Properties predicted by machine learning for possibly hypothetical materials.

With ML-r²SCAN+U, we obtain for manganese(IV) sulfate (R3) a CBM effective mass of 8.0 m0.

Calculations on PdIn2S4 (Fddd) with ML-r2SCAN yield a CBM effective mass of 0.87 m0.

Calculations on copper metaphosphate (P2_12_12_1) with ML-r2SCAN yield a CBM effective mass of 23.0 m0.

With ML-r2SCAN, we obtain for LiMnS2 (Pnnm) a CBM effective mass of 1.20 m0.

With ML-r²SCAN+rVV10, we obtain for Na4GeTe4 (P2_12_12_1) a CBM effective mass of 0.84 m0.

Calculations on C10H6Cl4AlNSe2 (Fdd2) with ML-r²SCAN+rVV10 yield a CBM effective mass of 5.7 m0.

With ML-r²SCAN+U+rVV10, we obtain for Rb2NpIBr5 (Imm2) a CBM effective mass of 12.9 m0.

With ML-r²SCAN+rVV10, we obtain for B6Br8AuN3 (C2/m) a CBM effective mass of 1.32 m0.